Estimated by a model fitted to DFT

Task: estimate the ML-hybrid DFT (HSE06) result for Lu at the Hf position adjacent to C at the O position in o-HfO2 in Pca21, no. 29 (remark: shallow levels aren't counted).
Answer: transition level ε(5+/3+) measured down from the CBM 3.43 eV